Na5Eu4Si4O16F (I-4) / ML-r²SCAN / hole effective mass mp*: 19.5 mₑ
Rb2KLaCl6 (No. 14), interchange of one Rb atom and one K atom, charge: 0 / ML-r2SCAN+rVV10 / close anti-site pair energy: 0.00 eV
Si₀.₅₃B₀.₃₈P₀.₀₉O₁.₈₆ glass / ML-r²SCAN (remark: a learned potential made the glass) / total dielectric constant (electronic + ionic): 3.73
NaSi₂N₃ (#36), silicon-on-sodium antisite / ML-HSE (remark: further charges may be stable) / (0/-1) level relative to the valence band maximum: 4.01 eV
GeSe (#160), fluorine incorporated on the selenium sublattice / ML-r2SCAN+rVV10 with HSE06 band edges (remark: further charges may be stable) / (+1/0) level relative to the valence band maximum: 0.59 eV
Ca12Al3Ga4Sn3Rh14 (Amm2) / ML-r²SCAN / ΔHf: -0.72 eV/atom
Na6Ca13Mg3Sb10P2 (P2/m) / ML-r2SCAN+rVV10 / modulus of elasticity in shear: 25.4 GPa
Y5Ru4Te5 (P4/n) / ML-r2SCAN+rVV10 / estimated electronic band gap: 0.00 eV
Ti₀.₄₈Se₀.₄₇Si₀.₀₅ glass / ML-r2SCAN+rVV10 (remark: a learned potential made the glass) / elastic modulus (E): 73 GPa
WVAl (#74) / ML-r²SCAN / incompressibility: 213 GPa
a-Al₂O₃/crystalline Mo₃AlC₄ interface / ML-r²SCAN (remark: a learned potential made the glass; this method failed a lab check) / effective work function: 3.92 eV
Ta₃Au on a GaN(0001) substrate / ML-r2SCAN with HSE06 band edges (remark: this method failed a lab check) / φBn: 0.41 eV